{"compound": "AlKTe2", "space_group": "I4/mcm", "method": "ML-DFT-HSE06", "clamped-ion dielectric permittivity ε(∞)": 5.60}
{"compound": "Be2TlRb3F8", "space_group": "P-3m1", "method": "ML-r²SCAN0", "clamped-ion dielectric permittivity ε(∞)": 2.12}
{"compound": "Ag4GeS4", "space_group": "P42/n", "method": "ML-DFT-r2SCAN", "clamped-ion dielectric permittivity ε(∞)": 6.91}
{"compound": "YTa3P6O24", "space_group": "R3", "method": "ML-DFT-r2SCAN", "clamped-ion dielectric permittivity ε(∞)": 2.99}